Calculated results with some random noise added

* α-quartz SiO2 (#154), substitutional zirconium on the silicon site adjacent to substitutional carbon on the silicon site (Zr_Si–C_Si): approximate HSE06 hybrid DFT (remark: C_Si–Zr_Si(-2) has rearranged away from the named sites; the host may rearrange around C_Si–Zr_Si(-2)) transition level below conduction band (-1/-2) 1.02 eV